Neural-network predictions for materials that may not exist

monolayer antimonene on Ir(100) by ML-r2SCAN+rVV10 with HSE06 band edges (remark: this method failed a lab check) => Ec − EF at the interface 1.00 eV
K9Co6Ni2Br30 (R-3m) by ML-r2SCAN+U+rVV10 => E_f -1.06 eV per atom
TiTa(PO4)3 (R3c), at 300 K by ML-r2SCAN meta-GGA => isotopically pure lattice thermal conductivity 1.36 W m-1 K-1
double-layer InTe by ML-r2SCAN+rVV10 (remark: this method failed a lab check) => work of separation 0.229 J/m2
amorphous 53.8Ta₂O₅·29.2HfO₂·16.9GeO₂ by ML-r2SCAN+rVV10 (remark: a learned potential made the glass) => E 95 GPa
Zr₂AgZn₂ (111) surface (#127) by ML-r2SCAN meta-GGA => γ_surf 1.76 J/m2
Mg₆CoIn₂ (#189) by ML-r2SCAN meta-GGA => shear modulus μ 27.2 GPa
HfAu₆Si₅ (#84) by ML-r2SCAN meta-GGA => predicted band gap Eg 0.00 eV
SrZnSe₂ (#62) by ML-r2SCAN meta-GGA => B0 43.3 GPa
Sb₂S₃ (100) surface (#62), from the bulk band edges by ML-r2SCAN+rVV10 => VBM depth below vacuum 5.56 eV
Zr₆MoIr₅ (#65) by ML-r2SCAN meta-GGA => predicted band gap Eg 0.00 eV
Sr (111) on top of B-terminated MgB₂ (0001) by ML-r2SCAN+rVV10 (remark: this method failed a lab check) => work of separation 3.30 J/m2